# Surrogate-model predictions for real and hypothetical materials (not calculations)

Calculations on HgSnS3 (space group P2/m) with ML-r2SCAN meta-GGA (remark: without LO-TO splitting) yield a highest zone-center phonon of 338 cm⁻¹.
With ML-r2SCAN+rVV10, we obtain for the HfN (100)/ML ZrS₃ contact a unrelaxed work of separation of 3.63 J/m².
With ML-GGA-PBEsol, we obtain for the (010) surface of LaAg2Bi2 (space group Cmcm) a work function of 4.24 eV.
Calculations on monolayer ZrNCl on TiTe2 with ML-r2SCAN+rVV10 with HSE06 band edges (remark: this method failed a lab check) yield an electron barrier of 0.38 eV.